Estimated by a model fitted to DFT

According to ML-predicted r2SCAN+rVV10, MgTe2O5(001) on a GeS(001) substrate has a work of separation (WoS) of 0.28 J m⁻². According to ML-predicted r2SCAN+rVV10, BaAg2(011) on a TiW(100) [bcc (100)] substrate has a work of separation (WoS) of 1.79 J m⁻². At the ML-predicted r2SCAN+rVV10 level, HfGe2(010) on an InAs(100) substrate (remark: this method failed a lab check: work of separation) shows a work of separation (WoS) of 1.74 J m⁻². According to ML-predicted r2SCAN+rVV10, TaAs(001) on a BaCu2O2(001) substrate (remark: this method failed a lab check: work of separation) has a work of separation (WoS) of 0.91 J m⁻². According to ML-predicted r2SCAN+rVV10, NiSi(011) on a TmTl(110) substrate has a work of separation (WoS) of 2.73 J m⁻². According to ML-predicted r2SCAN+rVV10, Ca2SiO4(100) on a KMgH3(110) substrate has a work of separation (WoS) of 0.77 J m⁻². At the ML-predicted r2SCAN+rVV10 level, RuB2(110) on a Co2FeAl(100) substrate shows a work of separation (WoS) of 4.27 J m⁻². According to ML-predicted r2SCAN+rVV10, Ac(111) on a β-W(100) substrate has a work of separation (WoS) of 3.39 J m⁻². At the ML-predicted r2SCAN+rVV10 level, HfN(100) on a TbAs(100) substrate shows a work of separation (WoS) of 1.36 J m⁻². At the ML-predicted r2SCAN+rVV10 level, Pt3Ge2(100) on a Nb5Ge3(110) substrate shows a work of separation (WoS) of 4.12 J m⁻². According to ML-predicted r2SCAN+rVV10, R-3 Y6WO12(01-12) on Fm-3m NaH(100) has a work of separation (WoS) of 0.99 J m⁻². At the ML-predicted r2SCAN+rVV10 level, Pd13Te3(100) on a FePt(001) substrate shows a work of separation (WoS) of 3.87 J m⁻². According to ML-predicted r2SCAN+rVV10, TiC(100) on a Ti2GaN(0001) substrate has a work of separation (WoS) of 4.35 J m⁻². At the ML-predicted r2SCAN+rVV10 level, MoB(001) on a Mg2SiO4(100) substrate (remark: this method failed a lab check: work of separation) shows a work of separation (WoS) of 1.03 J m⁻². At the ML-predicted r2SCAN+rVV10 level, Sn(101) on a LaZn5(10-10) substrate shows a work of separation (WoS) of 1.94 J m⁻². At the ML-predicted r2SCAN+rVV10 level, TiSi(210) on a NbTe2(20-1) substrate shows a work of separation (WoS) of 0.8 J m⁻².